Surrogate-model predictions for known or invented materials (not simulated directly).

an Y<sub>6</sub>WO<sub>12</sub>(11-20) (R-3)/AgScSe<sub>2</sub>(10-10) (P-3m1) junction, lattice match 2 was studied in ML-r2SCAN+rVV10 with HSE06 band edges, where its valence band offset (film relative to the substrate) equals -1.8 eV.

Within ML-r2SCAN+rVV10 with HSE06 band edges, a Sb<sub>2</sub>Te<sub>3</sub>(0001) (R-3m)/Rb<sub>2</sub>Te(111) (Fm-3m) junction is found to have a valence band offset (film relative to the substrate) of -0.1 eV.

Within ML-r2SCAN+rVV10 with HSE06 band edges, an AgInS<sub>2</sub>(101) (I-42d)/MgCN<sub>2</sub>(01-12) (R-3m) junction is found to have a valence band offset (film relative to the substrate) of 0.9 eV.

Within ML-r2SCAN+rVV10 with HSE06 band edges, a HfSe<sub>2</sub>(0001) (P-3m1)/PbS(110) (Fm-3m) junction is found to have a valence band offset (film relative to the substrate) of -0.9 eV.

Within ML-r2SCAN+rVV10 with HSE06 band edges, R-3c Ga2O3(01-12) on Fm-3m K2Te(110) is found to have a valence band offset (film relative to the substrate) of -2.2 eV.

Within ML-r2SCAN+rVV10 with HSE06 band edges, a SrSe(100) (Fm-3m)/LaCuOS(001) (P4/nmm) junction is found to have a valence band offset (film relative to the substrate) of -0.8 eV.

a TeO<sub>2</sub>(110) (P4<sub>1</sub>2<sub>1</sub>2)/CaSnO<sub>3</sub>(0001) (R-3) junction was studied in ML-r2SCAN+rVV10 with HSE06 band edges, where its valence band offset (film relative to the substrate) equals 0.8 eV.

P-4m2 AlInAs2(001) [zincblende (100)] on Fm-3m NaH(100) was studied in ML-r2SCAN+rVV10 with HSE06 band edges, where its valence band offset (film relative to the substrate) equals 1.9 eV.